1. Bi(0001)/OsO2(101) (rutile structure) interface: ML-r2SCAN+rVV10 (remark: this method failed a lab check) interfacial cleavage energy 0.8 J m-2
2. orthorhombic ScNi4Ir [Cmmm]: ML-r2SCAN meta-GGA bulk elastic modulus 198 GPa
3. a-Ta23.8Te5.6O70.6: ML-r2SCAN+rVV10 (remark: a learned potential made the glass) E_form -2.7 eV atom⁻¹
4. rhombohedral K2NaAsO4 [R-3]: ML-PBE0 total (electronic + ionic) dielectric constant 7
5. orthorhombic Cs2Cd3GeAs4 [C222]: ML-r2SCAN+rVV10 valence-band hole effective mass 0.5 m0
6. triclinic Sc2SiO5 [P1]: ML-PBE0 optical dielectric constant 3.3
7. orthorhombic ZrHI3 [Ima2]: ML-r2SCAN+rVV10 electron effective mass 2.1 m0
8. Ni(100)/α-In2Se3 monolayer (octahedral In down) junction: ML-r2SCAN+rVV10 unrelaxed work of adhesion 4.3 J m-2
9. tetragonal Ca2Pb3Br7N7 [I4/mmm], (1 0 0) facet: ML-r2SCAN+rVV10 VBM depth below vacuum 6.2 eV
10. C13H15ClSO3 [P-1]: ML-r2SCAN+rVV10 predicted electronic band gap 3.6 eV
11. InP/Al0.875Ga0.125As0.25Sb0.75 on InP(110): ML-HSE06 + spin-orbit coupling (remark: this method failed a lab check) valence band offset Ev(first layer) − Ev(second layer) -0.8 eV
12. tetragonal YTiAs [P4/m]: ML-r2SCAN+rVV10 bulk elastic modulus 100 GPa
13. orthorhombic KBi2CuS4 [Cmc21], aluminum incorporated on the copper sublattice, in the growth that favours it most: ML-r2SCAN with HSE06 band edges (remark: further charges may be stable) formation energy ΔEf with the Fermi level at the center of the bandgap 0.4 eV
14. amorphous Sb21As19Se60: ML-r2SCAN+rVV10 (remark: a learned potential made the glass) Young's modulus 17 GPa
15. ZrNi3 on AlGaN2(000-1): ML-r2SCAN with HSE06 band edges (remark: this method failed a lab check) n-SBH 2.0 eV
16. trigonal MgTiMoO6 [P3]: ML-r2SCAN+rVV10 predicted electronic band gap 2.9 eV